Estimates for ideal, clean interfaces

Within estimated r²SCAN+rVV10, cubic CuBr (110) covered by orthorhombic Bi2SiO5 (100) is found to have a work of separation of 0.77 J m⁻². Within estimated r²SCAN+rVV10, Au(001) on Sr-ended SrZrO3(101) (orthorhombic perovskite structure) (remark: this method failed a lab check: a work of adhesion's change between two substrates) is found to have a work of separation of 0.92 J m⁻². Within estimated r²SCAN+rVV10, A15 Nb3Te (111) covered by rhombohedral Sb (0001) is found to have a work of separation of 2.24 J m⁻². R-3c TeO3(12-32) on R-3m NaRhO2(10-14) was studied in estimated r²SCAN+rVV10, where its work of separation equals 1.69 J m⁻². I4/mcm Hf2Si(211) on Im-3m Nb(110) was studied in estimated r²SCAN+rVV10, where its work of separation equals 4.35 J m⁻². Within estimated r²SCAN+rVV10, hexagonal Re (0001) covered by cubic CoGa (110) is found to have a work of separation of 4.22 J m⁻². tetragonal ZnSnP2 (110) covered by D03 Fe3Al (110) was studied in estimated r²SCAN+rVV10 (remark: this method failed a lab check: work of separation), where its work of separation equals 2.49 J m⁻². Within estimated r²SCAN+rVV10, hexagonal Tc (10-11) covered by hexagonal MnAs (10-10) is found to have a work of separation of 3.1 J m⁻². Within estimated r²SCAN+rVV10, cation-ordered rock-salt Li3NbO4 (100) covered by cubic LaP (100) is found to have a work of separation of 0.57 J m⁻². Within estimated r²SCAN+rVV10, monoclinic Ta6S (10-1) covered by TiSi2 (010) (Cmcm) is found to have a work of separation of 3.79 J m⁻². Within estimated r²SCAN+rVV10, hexagonal SrAgP (10-10) covered by orthorhombic BaSiO3 (001) is found to have a work of separation of 0.58 J m⁻². P212121 GeF2(100) on R-3c NaNO3(10-14) was studied in estimated r²SCAN+rVV10, where its work of separation equals 0.3 J m⁻². cubic K2PdCl6 (111) covered by L21 Co2MnAl (111) was studied in estimated r²SCAN+rVV10 (remark: this method failed a lab check: work of separation), where its work of separation equals 2.09 J m⁻². Fm-3m HgF2(111) on P63mc InN(0001)A was studied in estimated r²SCAN+rVV10, where its work of separation equals 2.72 J m⁻². cubic TaN (100) covered by cubic NdSe (100) was studied in estimated r²SCAN+rVV10, where its work of separation equals 1.33 J m⁻². PbFCl-type NdSF (001) covered by hexagonal NbN (10-10) was studied in estimated r²SCAN+rVV10 (remark: this method failed a lab check: work of separation), where its work of separation equals 0.56 J m⁻². Within estimated r²SCAN+rVV10, orthorhombic Ca3VN3 (100) covered by cubic LaNi2 (100) (remark: this method failed a lab check: work of separation) is found to have a work of separation of 1.53 J m⁻². C2/m NbSb2(10-1) on Fd-3m YRh2(111) was studied in estimated r²SCAN+rVV10, where its work of separation equals 2.49 J m⁻². Within estimated r²SCAN+rVV10, cubic LaMg2 (111) covered by fcc Th (111) is found to have a work of separation of 2 J m⁻². hexagonal Ru (0001) covered by orthorhombic IrGe (001) was studied in estimated r²SCAN+rVV10, where its work of separation equals 3.65 J m⁻². Within estimated r²SCAN+rVV10, I4/mmm ZrH2(101) on C2/c Cu6Sn5(001) is found to have a work of separation of 1.77 J m⁻². P63/mmc Mg(0001) on P63/mmc BaAgSb(0001) was studied in estimated r²SCAN+rVV10 (remark: this method failed a lab check: work of separation), where its work of separation equals 0.38 J m⁻². P63/mmc Hf(0001) on Im-3m Na(110) was studied in estimated r²SCAN+rVV10, where its work of separation equals 1.28 J m⁻². Within estimated r²SCAN+rVV10, P-6m2 NbN(10-10) on R-3m AgInO2(01-12) (remark: this method failed a lab check: work of separation) is found to have a work of separation of 1.2 J m⁻².